Calculated results with some random noise added

Q: What does approximate HSE06 give for an As_Si substitution paired with S at a Si site in silicon?
A: The position of the +1/0 level above the VBM is 0.48 eV.

Q: What does approximate HSE06 give for the O monovacancy as a nearest neighbour of the Zr_Y substitutional defect in bixbyite Y2O3?
A: The 0/-1 level, VBM-referenced is 5.43 eV.

Task: estimate the approximate HSE06 result for a complex of silicon substituting for carbon and silicon at a carbon site in 4H-SiC.
Answer: ε(+2/+1) referenced to the valence band edge 0.77 eV

Q: What does approximate HSE06 give for one Ga atom in place of a host Al atom directly beside Zn occupying one Al site in 2H-AlN?
A: The transition level above valence band (0/-1) is 1.13 eV.

Task: estimate the approximate HSE06 result for the nearest-neighbour configuration of substitutional Sn on the Si site and a single S atom replacing O in alpha-quartz SiO2 (remark: the host may rearrange around S_O–Sn_Si(-1)).
Answer: 0/-1 charge-state transition energy above the VBM 6.16 eV

Q: What does approximate HSE06 give for Fe on Ga's site next to a vacancy of Ga in hexagonal GaN?
A: The ε(-2/-3) above the valence band maximum is 2.12 eV.

Task: estimate the approximate HSE06 result for a single Ga atom replacing Zr next to N on the O sublattice in baddeleyite (ZrO2) (remark: Ga_Zr–N_O(+6) may not be converged).
Answer: transition level for +6/+4 relative to the VBM -0.04 eV

Q: What does approximate HSE06 give for Si in place of one Al atom paired with interstitial H in θ-Al2O3 (C2/m)?
A: The thermodynamic +2/0 level above the valence band is 2.89 eV.

Q: What does approximate HSE06 give for C on La's site in hexagonal La2O3 (remark: C_La can rearrange into a lower defect; the host may rearrange around C_La(+3))?
A: The ε(+4/+3) referenced to the valence band edge is 0.55 eV.

Task: estimate the approximate HSE06 result for strontium substituting for hafnium next to tantalum at a hafnium site in polar orthorhombic HfO2 (remark: some electrons of Sr_Hf–Ta_Hf(-4) may be the host's own; some electrons of Sr_Hf–Ta_Hf(-5) may be the host's own; Sr_Hf–Ta_Hf(-5) may not be converged).
Answer: -4/-5 level, VBM-referenced 5.72 eV

Q: What does approximate HSE06 give for a complex of the La-on-Zr substitution and the Y_Zr substitutional defect at nearest-neighbour separation in ZrSiO4 (I41/amd) (remark: a lower state of La_Zr–Y_Zr(+1) may be missing)?
A: The thermodynamic charge transition level (+1/0) from the valence band is 0.28 eV.

Task: estimate the approximate HSE06 result for Al substituting for Si in the first coordination shell of substitutional La on the Hf site in hafnon, HfSiO4 (remark: Al_Si–La_Hf can rearrange into a lower defect).
Answer: ε(+1/0) referenced to the valence band edge -0.22 eV

Task: estimate the approximate HSE06 result for one Be atom in place of a host C atom next to substitutional Ge on the C site in cubic diamond (C).
Answer: 0/-1 level relative to the VBM 3.52 eV

Q: What does approximate HSE06 give for C substituting for S next to an empty Mo lattice site in 2H-MoS2 (P63/mmc) (remark: C_S–v_Mo(-2) can rearrange into a lower defect; C_S–v_Mo can rearrange into a lower defect)?
A: The ε(-1/-2) − E_V is 0.52 eV.